Machine-learning estimates, not calculations

| crystal | theory | remark | work of separation W_sep [J m-2] |
|---|---|---|---|
| film of hexagonal ScTe(101̄0) on hexagonal PtSn(101̄1) | ML-predicted r2SCAN+rVV10 | - | 1.38 |
| film of orthorhombic NiSi(111) on delafossite PtCoO₂(0001) | ML-predicted r2SCAN+rVV10 | - | 5.8 |
| Pm-3m Pd3Sn(110) on Pnma LaInO3(110) | ML-predicted r2SCAN+rVV10 | this method failed a lab check: work of separation | 1.31 |
| film of cubic Fe₄N(100) on bcc Mo(100) | ML-predicted r2SCAN+rVV10 | - | 5.37 |
| film of 4H SiC(0001)B on trigonal MgO₂H₂(0001) | ML-predicted r2SCAN+rVV10 | - | 1.07 |
| Cmmm Ta5B6(010) on Im-3m Ta(100) | ML-predicted r2SCAN+rVV10 | - | 5.94 |
| film of zircon-type GdVO₄(110) on hexagonal GaN(101̄0) | ML-predicted r2SCAN+rVV10 | - | 1.11 |
| film of cubic PdCu₃(111) on orthorhombic CaAg(010) | ML-predicted r2SCAN+rVV10 | - | 2.27 |
| film of tetragonal CdSiAs₂(110) on tetragonal K₂PtCl₄(111) | ML-predicted r2SCAN+rVV10 | - | 0.29 |
| film of tetragonal MoO₂(101) on rhombohedral PdCoO₂(011̄5) | ML-predicted r2SCAN+rVV10 | - | 2.03 |
| film of B2 YAg(111) on fluorite-type NiSi₂(111) | ML-predicted r2SCAN+rVV10 | - | 2.54 |
| film of hexagonal WN(0001) on cubic CoSi(111) | ML-predicted r2SCAN+rVV10 | - | 5.47 |